None of the values below was calculated or measured; each is a machine-learned estimate of what the named method would yield. Some random noise has been added.

For Ga on the Si sublattice located at the Si(110)/ZrSi boundary (remark: an idealized interface), the segregation energy (dopant energy at the best interface site minus that inside the semiconductor) at the estimated r2SCAN level of theory is -0.6 eV.
With exchange and correlation described by estimated r2SCAN, the relaxed separation work for the interface between V(110) and polar orthorhombic hafnia-type ZrO2(110) containing 4.0e14 atoms/cm² of Cr (remark: not checked against measurements) is 2.2 J/m2.
Evaluating the binding energy (energy released when two neutral defects form a neutral pair) for Cu occupying one Si site and a single P atom replacing Si in adjacent positions in the SiGe, ordered as zinc blende (the real alloy is random) lattice with estimated HSE06 gives about 1.1 eV.
Q: What is the estimated HSE06 neutral-pair binding energy (positive when the pair is more stable than its separate neutral parts) for germanium containing one vanadium atom in an interstitial position and a substitutional Ti atom as nearest neighbours? A: 1.7 eV.
Q: What is the estimated r2SCAN segregation energy (negative when the best interface site is more stable than a site inside the semiconductor) for an extra F atom between lattice sites located at the Si(001)/Au3Cu boundary (remark: an idealized interface)? A: -0.4 eV.
The impurity-modified work of separation obtained with estimated r2SCAN+rVV10 for a film of Pd(111) on KTaO3(110) (cubic perovskite structure) with Ti at an areal density of 5.9 nm^-2 at the interface (remark: this method failed a lab check: a work of adhesion's change between two substrates) is 1.5 J/m².
In this work, the interstitial-to-cluster binding energy for Si (Fd-3m) containing the Cr_i defect attached to a vacancy with three Zn on neighbouring lattice sites (remark: all defects neutral) at the estimated HSE06 level is about 2.5 eV.
